Estimates, from a fitted model

For each compound: ML-estimated bulk modulus [GPa]; ML-estimated formation enthalpy [eV per atom]; ML-estimated modulus of rigidity [gigapascals]; ML-estimated room-temperature thermal conductivity [W/(cm K)]
KFeSi2O6 (C2/c), 82 -2.7 46.3 0.0469
SmCrSe3, 84 -1.4 40.1 0.0144
Tb$_2$Sn$_4$O$_{11}$, 174 -2.6 80 0.053
LaZr2Cl11, 17.3 -2.2 9.3 0.0088
Mg(BF$_4$)$_2$ (magnesium tetrafluoroborate), 20.3 -3.3 18.8 0.0418
Ta$_{0.15}$W$_{0.85}$B, 349 -0.45 219 0.362
Ni$_2$Sn, 156 -0.23 49.5 0.297
Re$_{0.25}$Mo$_{0.75}$B$_2$, 307 -0.42 210 0.380
ScBa, 18.7 0.01 10.8 0.086
BeTiO3·H2O, 78 -2.4 50 0.0356
Eu$_{0.75}$Bi$_{0.25}$ClO, 73 -2.7 32.6 0.0214
B$_{50}$O$_2$, 196 -0.25 173 0.56
YCuBrF$_4$, 45.1 -3.0 22.6 0.0213
MnIrP, 186 -0.56 84 0.057
K$_2$SbSe$_4$, 14.3 -0.77 7.2 0.0074
CrS$_6$C$_6$, 13.6 0.24 6.9 0.0374
Ba$_3$CuO$_5$, 77 -2.3 34.2 0.0168
Lu2SrAl2O7, 188 -3.6 111 0.0328
Be$_3$Bi$_2$, 60 0.12 28.2 0.071
Sr$_{3.25}$Ca$_{0.75}$V$_2$Se$_6$O$_{21}$, 48.1 -2.0 23.9 0.0148
AgTe4Pt, 49.3 -0.18 23.6 0.0105
Pr$_{0.01}$Zr$_{0.99}$C$_{0.82}$, 193 -1.0 134 0.252
Sr$_3$Al$_2$Sn$_6$O$_{18}$, 150 -2.5 71 0.0244
Co$_3$P$_3$O, 182 -0.75 94 0.109
LaMg$_2$F$_7$, 83 -4.1 42.1 0.0307
Ti$_{0.42}$V$_{0.58}$, 131 -0.02 33.4 0.130
Ba$_3$Al$_2$P$_4$, 46.0 -1.2 27.5 0.0152
Rh$_{0.536}$Ir$_{0.134}$S$_2$, 114 -0.50 72 0.080
Bi$_{0.5}$Sb$_{0.5}$MoO$_4$, 62 -1.7 33.1 0.0179
Rh$_{0.03}$Ni$_{0.12}$Cu$_{0.15}$S$_{0.7}$, 76 -0.32 36.9 0.0269
CrSeCl, 22.6 -1.0 19.0 0.0448
Sr2YbBi2, 36.2 -1.0 21.4 0.0122